Source of all values: a machine-learned model estimating the named method's output, not calculations or measurements. Some random noise has been added.

Here the binding energy (energy released when two neutral defects form a neutral pair) for the nearest-neighbour configuration of a substitutional La atom and one Cu atom in an interstitial position in silicon is given by ML-predicted HSE06 as about 2.1 eV.
Result for a substitutional Al atom at the interface of YC2 on Si(110) (remark: an idealized interface), ML-predicted r2SCAN level, segregation energy (negative when the best interface site is more stable than a site inside the semiconductor): about -1.6 eV.
We consider an overlayer of Au(001) on bixbyite-type Sc2O3(110) with 6.6e14 atoms/cm² of Cl at the buried interface (remark: this method failed a lab check: a work of adhesion's change between two substrates), for which the ML-predicted r2SCAN+rVV10 interfacial work of separation is about 0.80 J/m2.
ML-predicted HSE06 predicts the pair binding energy (neutral charge states, negative if unbound) for an extra Li atom between lattice sites immediately neighbouring substitutional Bi on the O site in wurtzite BeO to be 3.6 eV.
Density functional theory with ML-predicted HSE06 puts the trapping energy (energy released when the neutral cluster binds one more neutral interstitial) for the SnV cluster in germanium with an extra Al atom between lattice sites attached at 4.7 eV.
Estimated bulk-to-interface segregation energy for the Al interstitial at the interface that Si(111) forms with Mo3P (relaxed from COD 4333614) (remark: an idealized interface) (ML-predicted r2SCAN): -2.57 eV.
